Neural-network predictions for possibly hypothetical materials (not first-principles results)

ML-DFT (r2SCAN) run on Zn₂Cr (P6₃/mmc, no. 194) finished: estimated energy gap = 0.00 eV
ML-r2SCAN with HSE06's shift run on Zr₀.₂₅Ge₀.₀₈P₀.₃₂S₀.₃₅ glass (remark: a learned potential made the glass; this method failed a lab check) finished: estimated optical band gap Eg from the Tauc plot = 1.80 eV
ML-DFT (r2SCAN) run on Ir (Fm3̄m, no. 225), antimony dissolved at low concentration finished: solution energy relative to the elemental solute = 1.31 eV
ML-r2SCAN+rVV10 run on amorphous Ga76Ge13Si11 oxide (remark: a learned potential made the glass) finished: formation energy = -2.07 eV atom⁻¹